Approximate values from a learned model for possibly hypothetical materials (not simulated directly):

When the LaY0.5In0.5O3/KNb0.25Ta0.75O3 heterojunction on KTa0.75Nb0.25O3(001) is calculated with an ML model of a dielectric-dependent hybrid+SOC (remark: this method failed a lab check), the conduction-band offset (KTa0.75Nb0.25O3 minus LaIn0.5Y0.5O3) is -2.94 eV.
We ran ML-r²SCAN+rVV10 on Fm-3m PtSn2(110) on P-3m1 SnS2(0001) (remark: this method failed a lab check) and found that its work of separation W_sep is 0.37 J m-2.